Predictions of a model fitted to DFT (not first-principles results)

In0.125Al0.5625Ga0.3125As/Al0.1875Ga0.8125As on In0.875Al0.125P(001)
functional: ML-HSE06 + SOC
remark: this method failed a lab check
electron barrier from the first layer into the second: -0.30 eV

In0.75Ga0.25As/Zn0.4375Mg0.5625Te on GaP(001)
functional: ML-HSE06 + SOC
remark: this method failed a lab check
electron barrier from the first layer into the second: 0.63 eV

Ge–In0.5Al0.5As0.375P0.625 heterointerface, pseudomorphic on InP(001)
functional: ML-HSE06 + SOC
remark: this method failed a lab check
electron barrier from the first layer into the second: 0.54 eV

Cd0.75Zn0.25Se–Cd0.375Zn0.625Se heterointerface, pseudomorphic on AlP0.5Sb0.5(110)
functional: ML-HSE06 + SOC
remark: this method failed a lab check
electron barrier from the first layer into the second: 0.22 eV

Zn0.4375Mg0.5625S0.5625Se0.4375–In0.0625Al0.9375As0.5625P0.4375 heterointerface, pseudomorphic on GaAs(001)
functional: ML-HSE06 + SOC
remark: this method failed a lab check
electron barrier from the first layer into the second: -0.19 eV

Ga0.9375Al0.0625Sb–GaSb0.9375As0.0625 heterointerface, pseudomorphic on GaSb(110)
functional: ML-HSE06 + SOC
remark: this method failed a lab check
electron barrier from the first layer into the second: -0.15 eV

AlAs–In0.5Al0.25Ga0.25P heterointerface, pseudomorphic on Si0.75Ge0.25(001)
functional: ML-HSE06 + SOC
remark: this method failed a lab check
electron barrier from the first layer into the second: 0.20 eV

Hg0.375Mg0.625S0.8125Se0.1875–InP0.8125As0.1875 heterointerface, pseudomorphic on GaSb(001)
functional: ML-HSE06 + SOC
remark: this method failed a lab check
electron barrier from the first layer into the second: -0.11 eV

InP–Ga0.875In0.125As heterointerface, pseudomorphic on GaAs(001)
functional: ML-HSE06 + SOC
remark: this method failed a lab check
electron barrier from the first layer into the second: 0.00 eV

InAs0.5P0.5/In0.25Al0.75Sb on InAs0.4375P0.5625(001)
functional: ML-HSE06 + SOC
remark: this method failed a lab check
electron barrier from the first layer into the second: 0.92 eV

Ga0.75In0.25P–AlP0.125As0.875 heterointerface, pseudomorphic on GaAs(110)
functional: ML-HSE06 + SOC
remark: this method failed a lab check
electron barrier from the first layer into the second: -0.13 eV

Mg0.75Zn0.25Se–AlSb0.6875As0.3125 heterointerface, pseudomorphic on GaSb(110)
functional: ML-HSE06 + SOC
remark: this method failed a lab check
electron barrier from the first layer into the second: 0.53 eV

Hg0.5Zn0.5S0.4375Te0.5625–CdSe0.8125S0.1875 heterointerface, pseudomorphic on AlAs(001)
functional: ML-HSE06 + SOC
remark: this method failed a lab check
electron barrier from the first layer into the second: -0.10 eV

In0.375Ga0.625As0.0625Sb0.9375/In0.4375Al0.5625As0.125Sb0.875 on In0.125Al0.875Sb(001)
functional: ML-HSE06 + SOC
remark: this method failed a lab check
electron barrier from the first layer into the second: 0.57 eV

AlP0.375As0.625–ZnTe0.25Se0.75 heterointerface, pseudomorphic on GaAs(001)
functional: ML-HSE06 + SOC
remark: this method failed a lab check
electron barrier from the first layer into the second: 0.13 eV

Mg0.6875Cd0.3125S–Al0.3125Ga0.6875As0.25P0.75 heterointerface, pseudomorphic on AlP0.9375Sb0.0625(001)
functional: ML-HSE06 + SOC
remark: this method failed a lab check
electron barrier from the first layer into the second: 0.21 eV